# Output of a DFT surrogate for materials that may not exist (not first-principles results)

ML-r2SCAN meta-GGA predicts that Pa2LaLi4S7 in Cmm2, orthorhombic has an estimated band gap of 0.00 eV.
ML-r2SCAN meta-GGA gives the (101) surface plane of Ga2MnGe in Pmm2, orthorhombic a surface energy of 0.87 J/m2.
ML-r2SCAN meta-GGA gives the (102) surface of Si3Sn2Ge in P-4 an ionization energy of 4.86 eV.
ML-r2SCAN meta-GGA predicts that CuRh2W in Pmmn, orthorhombic has a phonon-limited resistivity at 300 K of 18.9 μΩ cm.
ML-r2SCAN meta-GGA gives AlBi3Ca2 in Cm, monoclinic a plasma frequency of 3.33 eV.
ML-r²SCAN with HSE06 band edges predicts that Ta2B on CdSe (0001) (remark: this method failed a lab check) has an electron barrier of -0.51 eV.
ML-r2SCAN meta-GGA gives a neutral Zr vacancy in Hf5Zr5Al6 in R-3 (Zr-rich) a defect formation energy of 2.33 eV.
ML-r²SCAN+rVV10 predicts that the Ta-terminated Ta2B (001)/Ru (0001) interface (remark: this method failed a lab check) has a work of separation of 5.88 J/m².